Learned estimates of DFT results for real and hypothetical materials.

Formula & Symmetry & Theory & Predicted band gap [eV] \\
\hline
AlMo$_{3}$N$_{5}$ & #29 & ML-r2SCAN & 0.0 \\